Estimates, from a fitted model

# ML-estimated energy gap [eV]
CdNdCsSe$_{3}$, 2.49
CuBr$_{1.5}$Cl$_{0.5}$, 1.71
ScBiSbO4Cl (space group P4/mmm), 2.31
Sn2O1.75Te0.1Se1.09, 1.55
Sb$_{1.3}$As$_{1.7}$S$_{2}$, 1.25
Li2TeBr4I2, 1.86
TmGe4Br5, 1.87
MgNaCl$_{3}$, 7.39
Zr$_{0.5}$Ti$_{0.5}$S$_{3}$, 1.39
DyLa$_{3}$Ca$_{4}$O$_{10}$, 5.30
Co0.6Zn0.4Te1.88, 0.30
barium gallium ruthenium oxide (Ba$_4$GaRuO$_8$), 1.17
Ba$_{3}$Er$_{1.2}$La$_{0.8}$P$_{4}$S$_{16}$, 3.36
Al$_{0.7}$B$_{0.3}$P, 2.25
Sc$_{1.41}$Ti$_{0.59}$S$_{3}$, 0.74
Al$_{2}$Cu$_{0.07}$Zn$_{0.93}$O$_{4}$, 4.44
AlMnLa$_{3}$Se$_{7}$, 1.92
BaGe1.92Sn0.08S5, 3.12
SnMgK, 0.42
Bi$_{2}$Tl$_{2}$PbS$_{5}$, 0.47
Zn$_{6}$O$_{5}$Br$_{2}$, 3.67
Ag2Fe22O33 (space group R32), 1.99
europium vanadium bismuth nitride (EuV$_2$BiN$_8$), 1.21
P$_{0.92}$C$_{0.08}$, 1.71
LaIrSe2O, 0.75
OSe, 3.07
Cs$_{2}$Pt$_{3}$S$_{0.8}$Se$_{3.2}$, 1.62
In$_{2}$Rb$_{2}$Sb$_{2}$O$_{7}$, 3.39
Sb$_{3}$As$_{2}$C$_{15}$O$_{15}$, 3.20
Cs$_{2}$AgBi$_{0.27}$Sb$_{0.73}$Br$_{6}$, 2.14
B$_{6}$Bi$_{5}$O$_{21}$Tl$_{3}$, 2.68
Sr6Nb5Ga3O23, 3.92